Rough figures, taken from calculations and perturbed at random.

Next is largely disordered Zr3Pt/amorphous HfO2, with 2 O/nm² at the interface (remark: a learned potential made the glass), where approximate r2SCAN puts the unrelaxed work of separation at about 4.0 J/m².
Applied to Ni3W/amorphous Al2O3 (remark: a learned potential made the glass), approximate r2SCAN gives the unrelaxed work of separation as 1.47 J/m².
Modelling crystalline Ru on amorphous HfO2 with 7 O/nm² between them (remark: a learned potential made the glass) with approximate r2SCAN, one finds that the unrelaxed work of separation is about 0.8 J/m².
Checked the approximate r2SCAN unrelaxed work of separation for crystalline MoTaN2 on amorphous Al2O3 (remark: a learned potential made the glass) and got 1.83 J/m².
With approximate r2SCAN, the unrelaxed work of separation for crystalline NbN on amorphous Al2O3 with 7 O/nm² between them (remark: a learned potential made the glass) is 3.2 J/m².
Turning to the Nb(100)/1L-WS2 junction (remark: the sheet didn't stay whole), the approximate r2SCAN+rVV10 unrelaxed work of separation amounts to about 3.1 J/m².
For the Bi(01-12)/1L-BiOI junction, the approximate r2SCAN+rVV10 unrelaxed work of separation is about 0.0 J/m².
Modelling CaSi on amorphous ZrO2 (remark: a learned potential made the glass) with approximate r2SCAN, one finds that the unrelaxed work of separation is 2.5 J/m².
Modelling MnNi/amorphous Al2O3 (remark: a learned potential made the glass) with approximate r2SCAN, one finds that the unrelaxed work of separation is about 1.35 J/m².
Approximate r2SCAN unrelaxed work of separation for Tc3Ni/amorphous Al2O3 (remark: a learned potential made the glass): 2.0 J/m².
Approximate r2SCAN predicts the unrelaxed work of separation for crystalline MoNbC2/amorphous Al2O3, with 2 O/nm² at the interface (remark: a learned potential made the glass) to be about 2.00 J/m².
Approximate r2SCAN predicts the unrelaxed work of separation for crystalline Pt on amorphous HfO2 with 2 O/nm² between them (remark: a learned potential made the glass) to be about 1.9 J/m².
Question: For Ag3W/amorphous HfO2 (remark: a learned potential made the glass), what is the unrelaxed work of separation in approximate r2SCAN? Answer: 0.55 J/m².
